olivine-type Ca2GeS4(101), from the bulk band edges by ML-r2SCAN+rVV10 => VBM depth below vacuum 6.16 eV
SrPbS2(10-10) in No. 166, from the bulk band edges by ML-hybrid DFT (HSE06) => VBM depth below vacuum 4.90 eV
Fr3GdAs2S8 in C2/c, (110) surface, from the bulk band edges by ML-hybrid DFT (HSE06) => VBM depth below vacuum 5.91 eV
Ba2Bi2Se5(001) in No. 14, from the bulk band edges by ML-hybrid DFT (HSE06) => VBM depth below vacuum 5.17 eV
TeO3 (tellurium(VI) oxide) in No. 60, (001) facet, from the bulk band edges by ML-DFT (r2SCAN) => VBM depth below vacuum 9.38 eV
YCuS2(111) in No. 19, from the bulk band edges by ML-hybrid DFT (HSE06) => VBM depth below vacuum 5.86 eV
CdBe4Se5(100) in No. 119, from the bulk band edges by ML-hybrid DFT (HSE06) => VBM depth below vacuum 6.01 eV
Ca8Zn4HgTe8S5 in F-43m, (100) surface, from the bulk band edges by ML-r2SCAN+rVV10 => VBM depth below vacuum 5.10 eV
Li4Al3Ge3O12Br in P-43n, (210) surface, from the bulk band edges by ML-DFT (r2SCAN) => VBM depth below vacuum 7.46 eV
LaBiTe(001) in No. 62, from the bulk band edges by ML-hybrid DFT (HSE06) => VBM depth below vacuum 4.38 eV
BeZnSn2As4(101) in No. 121, from the bulk band edges by ML-hybrid DFT (HSE06) => VBM depth below vacuum 5.02 eV
BaSn(PO4)2(100) in No. 12, from the bulk band edges by ML-DFT (r2SCAN) => VBM depth below vacuum 9.22 eV